{"formula": "zinc silicon arsenide", "sg": "I-42d, #122", "xc": "ML-HSEsol", "estimated electronic band gap [eV]": 1.7}
{"formula": "Cu3In in contact with a-HfO2", "xc": "ML-r2SCAN", "remark": "a learned potential made the glass; this method failed a lab check", "effective metal work function [eV]": 4.0}
{"formula": "Mo(110) bonded to TeO2(101)", "xc": "ML-r2SCAN+rVV10", "remark": "this method failed a lab check", "separation work [J/m²]": 2.9}
{"formula": "Cd2 S1 Se1", "sg": "P3m1, #156", "case": "Li substituting for Cd", "xc": "ML-r2SCAN+rVV10 with HSE06 band edges", "remark": "further charges may be stable", "(0/-) CTL above the VBM [eV]": 0.1}